Estimates for ideal, clean interfaces

Pt2Te3 (0001) deposited on LaBr3 (10-10)
functional: ML-predicted r2SCAN+rVV10
remark: this method failed a lab check: work of separation
separation work: 0.23 J/m^2

Im-3m V(110) on Fm-3m ThO2(110)
functional: ML-predicted r2SCAN+rVV10
remark: this method failed a lab check: work of separation
separation work: 1.72 J/m^2